Surrogate-model predictions for materials that may not exist (not calculations).

Pt3Ge2(1 1 0) (Cmcm, No. 63) was studied in an ML model of the study of adsorption in HSE06 (starting from r2SCAN's structures), where its adsorption energy of H by HSE06 equals -0.29 eV. Within an ML model of the study of adsorption in HSE06+D4 (starting from r2SCAN's structures), RhCuSi4(01-12) (R-3m, No. 166) is found to have an adsorption energy of H by HSE06+D4 of -0.49 eV. CoCrN2(1 0 1) (I4/mcm, No. 140) was studied in ML-DFT (r2SCAN), where its adsorption energy of H by r2SCAN equals -0.71 eV. Within an ML model of the study of adsorption in HSE06+D4 (starting from r2SCAN's structures), Sc2Hf3N6(10-10) (R-3m, No. 166) is found to have an adsorption energy of S by HSE06+D4 of -1.37 eV. The (10-10) surface of SrF2 (P63/mmc) was studied in ML-DFT (r2SCAN), where its adsorption energy of H by r2SCAN equals 1.48 eV. Zr5PtZn4(1 0 3) (P4/mmm, No. 123) was studied in an ML model of the study of adsorption in HSE06 (starting from r2SCAN's structures), where its adsorption energy of COOH by HSE06 equals -2.60 eV. Within an ML model of the study of adsorption in HSE06 (starting from r2SCAN's structures), LiBiS2(3 1 -1) (C2/c, No. 15) is found to have an adsorption energy of H by HSE06 of 0.67 eV. Within ML-RPBE, SiSnO3(0001) (R-3, No. 148) is found to have an adsorption energy of O by RPBE of 2.55 eV. PaNiRhNb2(1 0 1) (P4/nmm, No. 129) was studied in ML-RPBE, where its adsorption energy of C by RPBE equals 1.04 eV. YZrAl2(0 0 1) (Pmmm, No. 47) was studied in ML-RPBE, where its adsorption energy of O by RPBE equals -2.27 eV. Y2NiN(0 1 0) (Cmcm, No. 63) was studied in an ML model of the study of adsorption in HSE06 (starting from r2SCAN's structures), where its adsorption energy of O by HSE06 equals -1.67 eV. Te6HfGa5(0 0 1) (P2/m, No. 10) was studied in ML-RPBE, where its adsorption energy of O by RPBE equals 0.31 eV. Nb9MoO25(0 1 0) (C2, No. 5) was studied in ML-DFT (r2SCAN), where its adsorption energy of H by r2SCAN equals -0.41 eV. Within ML-RPBE, AlNi3Te2(1 1 -3) (C2/m, No. 12) is found to have an adsorption energy of OH by RPBE of -0.16 eV. The (110) surface of RbNbCu3W3O14 (C2/c) was studied in ML-DFT (r2SCAN), where its adsorption energy of F by r2SCAN equals -0.91 eV. Within an ML model of the study of adsorption in HSE06+D4 (starting from r2SCAN's structures), Mg2MnPa2O8(0 1 0) (C2/c, No. 15) is found to have an adsorption energy of CO by HSE06+D4 of -0.50 eV. Within ML-RPBE, the (100) surface of TbMnGe2 (Cmcm) is found to have an adsorption energy of H by RPBE of -0.39 eV. The (001) surface of NbCuAu7In (Cm) was studied in ML-RPBE, where its adsorption energy of H by RPBE equals 0.17 eV. Co2ZrSe(0001) (P63/mmc, No. 194) was studied in ML-RPBE, where its adsorption energy of H by RPBE equals -0.67 eV. ordered IrGe0.25Si0.75(0 0 1) (Pm, No. 6) was studied in ML-DFT (r2SCAN), where its adsorption energy of H by r2SCAN equals -0.73 eV. Within ML-RPBE, FeCu(1 1 2) (P4/mmm, No. 123) is found to have an adsorption energy of OH by RPBE of -0.50 eV. Within ML-DFT (r2SCAN), MgHfMn2(0 0 1) (P4/mmm, No. 123) is found to have an adsorption energy of H by r2SCAN of -0.55 eV. Within ML-DFT (r2SCAN), Co2NiCu(1 0 1) (P4mm, No. 99) is found to have an adsorption energy of H by r2SCAN of -0.60 eV. Within an ML model of the study of adsorption in HSE06 (starting from r2SCAN+rVV10's structures), Al2SbN(1 1 0) (I-42d, No. 122) is found to have an adsorption energy of O by HSE06 of -0.64 eV. Within ML-DFT (r2SCAN), SrMg5In2(0 0 1) (Immm, No. 71) is found to have an adsorption energy of OH by r2SCAN of -2.07 eV. Within ML-RPBE, the (11-20) surface of CaPd5Ge (R-3m) is found to have an adsorption energy of H by RPBE of -0.47 eV. The (001) surface of WSi2 (I4/mmm) was studied in an ML model of the study of adsorption in HSE06+D4 (starting from r2SCAN's structures), where its adsorption energy of O by HSE06+D4 equals -0.54 eV. Within ML-RPBE, Cu2ZnSnTeO3(1 1 1) (Pm, No. 6) is found to have an adsorption energy of H by RPBE of -0.28 eV. Within ML-RPBE, Ir2SnSi2(1 1 0) (I4/mmm, No. 139) is found to have an adsorption energy of N by RPBE of 0.36 eV. Within ML-RPBE, the (11-1) surface of La6Y5Al18Rh10 (P1) is found to have an adsorption energy of OH by RPBE of -1.79 eV. Within ML-DFT (r2SCAN), the (001) surface of Na3NdGd2S6F24 (P-1) is found to have an adsorption energy of O by r2SCAN of 2.28 eV. Within ML-BEEF-vdW, on RPBE's structures, the (0001) surface of LaMgSi2 (P-3m1) is found to have an adsorption energy of O by BEEF-vdW of -1.31 eV.